{"formula": "Rb2V7Bi7Pb4O35", "sg": "#2", "xc": "ML-DFT (r2SCAN)", "mh* [m₀]": 10.0}
{"formula": "Sr3Sn2MoO9", "sg": "C2/m", "xc": "ML-r2SCAN+U", "mh* [m₀]": 6.8}
{"formula": "Nd3InSe6", "sg": "#15", "xc": "ML-DFT (r2SCAN)", "mh* [m₀]": 0.90}
{"formula": "ZrVBr6", "sg": "#163", "xc": "ML-r2SCAN+U+rVV10", "mh* [m₀]": 24.9}
{"formula": "La2NbO5F", "sg": "#14", "xc": "ML-DFT (r2SCAN)", "mh* [m₀]": 4.9}
{"formula": "MgZn3S4", "sg": "I-42m", "xc": "ML-DFT (r2SCAN)", "mh* [m₀]": 1.00}
{"formula": "Li2HgSiSe4", "sg": "I-42m", "xc": "ML-r2SCAN, averaged at 300 K, over all directions", "direction-averaged hole mass [m₀]": 1.01}
{"formula": "RbSO3F", "sg": "#14", "xc": "ML-DFT (r2SCAN)", "mh* [m₀]": 25.7}
{"formula": "BaNiRu2O8", "sg": "#12", "xc": "ML-r2SCAN+U", "mh* [m₀]": 7.1}
{"formula": "(NH4)2SiCl6", "sg": "#1", "xc": "ML-r2SCAN+rVV10", "mh* [m₀]": 5.1}
{"formula": "Nb3Zn2Ga3O13", "sg": "#2", "xc": "ML-DFT (r2SCAN)", "mh* [m₀]": 4.8}
{"formula": "Ag2BeSiO4", "sg": "P1", "xc": "ML-DFT (r2SCAN)", "mh* [m₀]": 3.8}
{"formula": "Tl2CaSiO4", "sg": "#20", "xc": "ML-r2SCAN+rVV10", "mh* [m₀]": 1.17}
{"formula": "Ti2NbPb4NO9", "sg": "Fmmm", "xc": "ML-DFT (r2SCAN)", "mh* [m₀]": 0.64}
{"formula": "Ge3K14N2O11Se2U", "sg": "P-1", "xc": "ML-r2SCAN+rVV10", "mh* [m₀]": 18.2}
{"formula": "Cu2SnGe2O6", "sg": "#6", "xc": "ML-DFT (r2SCAN)", "mh* [m₀]": 2.01}